Estimates, from a fitted model

# ML-estimated bulk modulus [GPa]; ML-estimated volume per atom [Å³]
TiMg2 = 59 20.6
Ho3CrO7 = 150 12.61
monoclinic SrSi2NiO6 (C2/c) = 112 11.59
BiCaO3 = 111 14.32
Cd2PdO4 = 157 12.37
CsInO2 = 64 19.82
tetragonal SbH4I2O9 (P4/ncc) = 29.1 12.34
NiH8Br2O10 = 26.5 10.39